At the ML-DFT (r2SCAN) level, Gd7AlGe6O24 (R3) shows a formation energy of -2.86 eV per atom. According to ML-DFT (r2SCAN), Ca4Ni3Ga (Im-3m, #229) has a formation energy of -0.09 eV per atom. At the ML-r2SCAN+rVV10 level, Li2IrBiN (P4/mmm) shows a formation energy of -0.33 eV per atom. At the ML-DFT (r2SCAN) level, SrZr2B4C (R-3m, #166) shows a formation energy of -0.68 eV per atom.